A machine-learned model estimated all of the following values to approximate the stated functional; they are not calculations or measurements. Some random noise has been added.

Estimated pairing energy (isolated neutral defects minus neutral pair, positive if bound) for the defect formed when a vacancy left by a missing S atom captures one Au atom adsorbed on the sheet in monolayer WS2 (ML-predicted HSE06): 3.1 eV.
The ML-predicted HSE06 pair binding strength (energy by which the neutral pair lies below its separate neutral constituents) for a complex of one Ru atom in an interstitial position and Y at a site normally held by Zn at nearest-neighbour separation in wurtzite ZnO is about 0.30 eV.
Method: ML-predicted HSE06; property: association energy (energy released on pairing, with all species neutral); structure: the centre in tetragonal SrTiO3 resulting from the capture of an interstitial Mo atom by a vacant O site; value: 1.5 eV.
For the defect-defect binding energy of the Ag_In substitutional defect adjacent to Pd on the In sublattice in In2O3 (Ia-3) (remark: all defects neutral), ML-predicted HSE06 yields -0.11 eV.
Result for the Ti_i defect paired with one Fe atom in an interstitial position at nearest-neighbour distance in anatase TiO2, ML-predicted HSE06 level, pair stabilization energy (energy saved by combining two neutral defects into a neutral complex): about -0.3 eV.
For the binding energy (energy released when two neutral defects form a neutral pair) for a single Li interstitial directly beside an extra Cr atom between lattice sites in quartz-type GeO2, the ML-predicted HSE06 value is 0.42 eV.
The ML-predicted HSE06 result for the pairwise binding energy of SiO2 with the S_O substitutional defect sitting right next to an extra Zn atom between lattice sites (remark: all defects neutral) is 0.27 eV.
Note that the ML-predicted HSE06 defect-defect binding energy for one Nb atom in an interstitial position immediately neighbouring an extra H atom between lattice sites in ZnS (F-43m) (remark: all defects neutral) is about 2.4 eV.
The ML-predicted HSE06 functional places the pair binding energy for Co substituting for Mo and substitutional F on the S site on neighbouring sites in MoS2 (P63/mmc) (remark: all defects neutral) at about 2.2 eV.
Estimated pair stabilization energy (energy saved by combining two neutral defects into a neutral complex) for Sr at a site normally held by Zn and In substituting for Zn on neighbouring sites in zinc-blende ZnS (ML-predicted HSE06): 0.79 eV.
ML-predicted HSE06 predicts the defect binding energy (pair and separate parts all uncharged, positive means bound) for substitutional Si immediately neighbouring the N-on-C substitution in diamond to be 1.9 eV.
With exchange and correlation described by ML-predicted HSE06, the binding energy (energy released when two neutral defects form a neutral pair) for the nearest-neighbour configuration of the As_Ge substitutional defect and the Ti_Ge substitutional defect in rutile GeO2 is about 1.1 eV.
In the ML-predicted HSE06 description of a complex of the Hf interstitial and interstitial Cu at nearest-neighbour separation in CeO2 (Fm-3m), the pairing energy (isolated neutral defects minus neutral pair, positive if bound) is 0.6 eV.
